Machine-learning estimates for materials that may not exist (not simulated directly)

ML-DFT (r2SCAN) predicts that Au<sub>2</sub>InPd [P4/mmm, No. 123] has a width of the hyperbolic region of 0.00 eV.
ML-DFT (r2SCAN) predicts that Fe<sub>4</sub>In<sub>16</sub>Rh<sub>9</sub>Sn<sub>3</sub>Y<sub>8</sub> [P4mm, No. 99] has a width of the hyperbolic region of 0.00 eV.
ML-DFT (r2SCAN) gives Ca14ThIn22Pt15 [P63mc] a width of the hyperbolic region of 0.00 eV.
ML-DFT (r2SCAN) gives Y2CuIn8 [P4/mmm] a width of the hyperbolic region of 0.00 eV.
ML-DFT (r2SCAN) predicts that NiPdScZn [I4/mmm, No. 139] has a width of the hyperbolic region of 0.00 eV.
ML-DFT (r2SCAN) predicts that Ba3SrSb2Au2O2 [P3m1] has a width of the hyperbolic region of 0.04 eV.
ML-DFT (r2SCAN) predicts that Cu<sub>3</sub>RhSc<sub>4</sub> [Pmm2, No. 25] has a width of the hyperbolic region of 0.00 eV.
ML-DFT (r2SCAN) predicts that AlWSi4 [C2/m] has a width of the hyperbolic region of 0.00 eV.